ML estimates for possibly hypothetical materials

ML-r2SCAN with HSE06 band edges run on CuAlCl4 (space group P-42c), interstitial H (remark: further charges may be stable) finished: (0/-) thermodynamic transition level below the conduction band edge = 2.46 eV
ML-r2SCAN with HSE06 band edges run on ScAl7P8 (space group Cm), interstitial P (remark: further charges may be stable) finished: (0/-) thermodynamic transition level below the conduction band edge = 0.95 eV
ML-r2SCAN+rVV10 with HSE06 band edges run on NbCoO4 (space group C2/m), Co vacancy (remark: further charges may be stable) finished: (0/-) thermodynamic transition level below the conduction band edge = 2.25 eV
ML-r2SCAN with HSE06 band edges run on Li3BS3 (space group No. 62), phosphorus substitutional on sulfur (remark: further charges may be stable) finished: (0/-) thermodynamic transition level below the conduction band edge = 2.04 eV